Machine-learning estimates, not calculations

formula & theory & remark & result \\
\hline
cubic NdMg2(110)/orthorhombic LaOS(201) junction & estimated r2SCAN+rVV10 & this method failed a lab check: work of separation & interface separation energy 2.1 J/m2 \\
hexagonal Cd(0001)/rhombohedral Ca2PI(0001) junction & estimated r2SCAN+rVV10 & this method failed a lab check: work of separation & interface separation energy 0.2 J/m2 \\
I4/mmm TiAl3(001) on P43212 Cu2S(101) & estimated r2SCAN+rVV10 & this method failed a lab check: work of separation & interface separation energy 2.6 J/m2 \\
monoclinic Ir4Si5(001)/orthorhombic Y4C5(100) junction & estimated r2SCAN+rVV10 & - & interface separation energy 2.6 J/m2 \\
tetragonal Mo2B(211)/tetragonal NbPd3(112) junction & estimated r2SCAN+rVV10 & - & interface separation energy 4.3 J/m2 \\
cubic DyH2(111)/cubic Rb2PtCl6(111) junction & estimated r2SCAN+rVV10 & this method failed a lab check: work of separation & interface separation energy 1.3 J/m2 \\
La(111) on Mo-ended Mo3Si(110) (A15 structure) & estimated r2SCAN+rVV10 & this method has passed no lab check, and failed one on pairs that react & work of interfacial separation per unit area 3.2 J/m2 \\
P4/nmm NdOBr(001) on Fm-3m ThO2(110) & estimated r2SCAN+rVV10 & - & interface separation energy 0.4 J/m2 \\
hexagonal Pd2Si(0001)/cubic LaMg(111) junction & estimated r2SCAN+rVV10 & - & interface separation energy 2.9 J/m2 \\
Sb(0001) bonded to β-YF3-type YF3(111) & estimated r2SCAN+rVV10 & this method failed a lab check: a work of adhesion's change between two substrates & work of interfacial separation per unit area 0.3 J/m2 \\
tetragonal IrO2(110)/cubic NdSe(100) junction & estimated r2SCAN+rVV10 & - & interface separation energy 3.1 J/m2 \\
cubic LaCd(110)/cubic Nb3Sn(110) junction & estimated r2SCAN+rVV10 & - & interface separation energy 2.9 J/m2 \\
tetragonal RuO2(110)/cubic LaTe(100) junction & estimated r2SCAN+rVV10 & - & interface separation energy 3.5 J/m2 \\
cubic Th(100)/cubic BaO(100) junction & estimated r2SCAN+rVV10 & this method failed a lab check: work of separation & interface separation energy 1 J/m2 \\
P4/nmm ZrS(001) on P4/nmm ZrSiSe(001) & estimated r2SCAN+rVV10 & - & interface separation energy 1.1 J/m2 \\
rhombohedral Ti8C5(0001)/monoclinic Ni3Sn4(100) junction & estimated r2SCAN+rVV10 & - & interface separation energy 3.8 J/m2 \\